1. AlPtMgF6 in No. 149: ML-hybrid DFT (HSE06) predicted band gap 2.38 eV
2. aeschynite-type calcium metaniobate: ML-hybrid DFT (HSE06) predicted band gap 4.68 eV
3. Ir2HgZnAl4 in P42/m: ML-hybrid DFT (HSE06) predicted band gap 0.06 eV
4. YGa7Sb8F32 in No. 26: ML-hybrid DFT (HSE06) predicted band gap 2.77 eV
5. AgCdMgCuB4 in No. 7: ML-DD-r2SCANH with spin-orbit coupling predicted band gap 0.68 eV
6. NaLiMg3O4 in Cm: ML-hybrid DFT (HSE06) predicted band gap 4.63 eV
7. Gd2CuS2O14Te2 in No. 2: ML-hybrid DFT (HSE06) predicted band gap 4.31 eV
8. InGeMo2PS6 in No. 1: ML-hybrid DFT (HSE06) predicted band gap 1.59 eV
9. C4H3Cl2NS in P21/c: ML-hybrid DFT (HSE06) predicted band gap 3.92 eV
10. CuTh2LaAs4 in No. 122: ML-hybrid DFT (HSE06) predicted band gap 0.43 eV
11. C13H8AgF3N2O3Se2 in No. 2: ML-hybrid DFT (HSE06) predicted band gap 2.76 eV
12. TiLi2Cs2S4 in No. 132: ML-hybrid DFT (HSE06) predicted band gap 3.37 eV